# Learned estimates of DFT results for known or invented materials (not simulated directly)

Calculations on Zn2GeO3 (P2_12_12_1) with ML-r2SCAN meta-GGA yield a CBM effective mass of 1.14 m_e.

Calculations on chlorine substituting for oxygen in magnesium molybdate (C2/m) with ML-HSE06 hybrid DFT (remark: further charges may be stable) yield a (0/+) CTL above the VBM of 3.30 eV.

Calculations on Rb2PbSeS (P2_1/m) with ML-r²SCAN+rVV10 yield a valence-band hole effective mass of 1.11 m_e.

Calculations on the (0001) surface of Cs2PbTiO4 (R-3m) with ML-r2SCAN meta-GGA yield a surface energy σ of 0.17 J/m^2.

Calculations on Fm-3m SrF2(110) on P4/nmm ThOSe(001) with ML-r²SCAN+rVV10 with HSE06 band edges yield an Ev(film) - Ev(substrate) of -2.90 eV.

With ML-r2SCAN meta-GGA, we obtain for Y2RhB10 (Pbam) a formation enthalpy of -0.59 eV/atom.

With ML-r2SCAN meta-GGA, we obtain for melt-quenched amorphous Si0.48Sr0.43Y0.09O1.11N0.28 (remark: a learned potential made the glass) a predicted band gap including tail states of 3.25 eV.

With ML-r2SCAN meta-GGA, we obtain for ordered AgInTe0.5S1.5 (C2) (for T = 300 K) a lattice thermal conductivity κl in the absence of isotopic disorder of 0.67 W/m-K.

Calculations on Rb2KBr3 (P-3m1) with ML-r²SCAN+rVV10 yield a CBM effective mass of 0.38 m_e.

Calculations on melt-quenched amorphous Si0.65Ti0.25Y0.1O1.75N0.13 with an ML model of a learned potential yield a ρ of 2.88 g cm⁻³.

Calculations on an isolated P solute atom in gold with ML-r2SCAN meta-GGA yield an enthalpy of solution from the pure element of 1.44 eV.

Calculations on Hf2Cu on a Si(111) substrate, with segregated P with ML-r2SCAN meta-GGA yield an interface energy of -0.30 J/m^2.

Calculations on sodium substituting for potassium in K2AuP (Cmcm) (growth conditions most conducive to defect formation) with ML-r²SCAN+rVV10 with HSE06 band edges (remark: further charges may be stable) yield a defect formation energy E^f for a mid-gap Fermi level of 0.08 eV.

Calculations on Li4P2O7 (P21/c) with ML-r2SCAN meta-GGA yield a valence-band hole effective mass of 12.7 m_e.

Calculations on the Zr2AuBi3(001) surface (P-4m2) with an ML model of the study of adsorption in HSE06+D4 (starting from r²SCAN's structures) yield a HSE06+D4 adsorption energy of sulfur of -1.08 eV.

With an ML model of a dielectric-dependent hybrid with spin–orbit coupling, we obtain for the β-AlGaO3–β-Al0.25In0.5Ga1.25O3 heterointerface grown on β-Al1.25In0.25Ga0.5O3(−201) (remark: this method failed a lab check) an Ec(second layer) - Ec(first layer) of -0.95 eV.

Calculations on the copper(II) fluoride(110) surface (Fm-3m) (from the bulk band edges) with ML-r2SCAN meta-GGA yield an ionisation energy of 7.43 eV.

Calculations on Ge on Se's site in Bi4Se3S3 (Pmc21) with ML-DD-RSH-CAM (remark: further charges may be stable) yield a (0/+) CTL above the VBM of 1.00 eV.

With ML-r²SCAN+U, we obtain for the BaFe2(P2O7)2(11-1) surface (P-1) (from the bulk band edges) an ionisation energy of 8.38 eV.

Calculations on Ca8La6Mg2O19 (Pban) with ML-r2SCAN meta-GGA yield a valence-band hole effective mass of 2.47 m_e.

With ML-r2SCAN meta-GGA, we obtain for Bi in Cu at 550 K a free energy change per solute atom on segregation from the bulk to grain boundaries of -1.04 eV.

Calculations on melt-quenched amorphous Zr50Ti37Si8O5 (density 1.916 g/cm³) with ML-r²SCAN+rVV10 (remark: a learned potential made the glass) yield an E of 87 GPa.

Calculations on Au(111) on CaF2(111) with ML-r²SCAN+rVV10 with HSE06 band edges (remark: this method failed a lab check) yield a ΦBn of 4.56 eV.

With ML-r2SCAN meta-GGA, we obtain for the Zr3Ir(221) surface (Pm-3n) a WF of 3.46 eV.

With ML-r2SCAN meta-GGA, we obtain for Sc6Sn3Ga (P21/m) a predicted energy gap of 0.00 eV.

With ML-r2SCAN meta-GGA, we obtain for the YScAl2N4(120) surface (Pna2_1) a surface energy σ of 1.67 J/m^2.

Calculations on Rb24Cr7WO28 (P1) with ML-HSE06 hybrid DFT yield a formation enthalpy of -1.73 eV/atom.

Calculations on amorphous Zn0.6Sc0.4O1.2 on GaN with ML-r²SCAN with hybrid band edges (remark: a learned potential made the glass; this method failed a lab check) yield an Ec(insulator) - Ec(semiconductor) of 0.41 eV.

With ML-r2SCAN meta-GGA, we obtain for Mg2Pb(CN2)N2 (P-3m1) an optical permittivity ε_opt of 5.61.

With ML-r2SCAN meta-GGA, we obtain for melt-quenched amorphous Mg0.61Si0.39O0.69N0.46 (remark: a learned potential made the glass) a ΔEf of -2.14 eV/atom.

Calculations on CrAlSi2 (Cmcm) with ML-r2SCAN meta-GGA yield a bulk modulus B of 148 GPa.

With ML-r²SCAN with HSE06's shift, we obtain for amorphous Ge47Te31Sb22 (remark: a learned potential made the glass; this method failed a lab check) a predicted Tauc bandgap Eg of 0.30 eV.